Estimates for ideal, clean interfaces

- AlInAs₂ (001) [zincblende (100)] grown on GaAs (100): estimated r2SCAN+rVV10 ideal work of separation 1.82 J/m²
- Fm-3m Co2FeAl(111) on F-43m AlAs(111)A: estimated r2SCAN+rVV10 (remark: this method failed a lab check: work of separation) ideal work of separation 3.09 J/m²
- YB₆ (111) grown on Zr₂InN (0001): estimated r2SCAN+rVV10 ideal work of separation 3.5 J/m²
- bcc W (110) grown on TiRu (110): estimated r2SCAN+rVV10 ideal work of separation 6.47 J/m²